Approximate values from a learned model for real and hypothetical materials:

ML-r²SCAN+rVV10 run on lead selenide (100) (Fm-3m)/AgYTe₂(001) (P-42₁m) stack (remark: this method failed a lab check) finished: ideal work of separation = 0.53 J/m2
ML-r2SCAN meta-GGA run on Zr6Fe18Si8Ni3 (space group Fd-3m) finished: mean linear CTE at 300 K = 8.9 ppm/K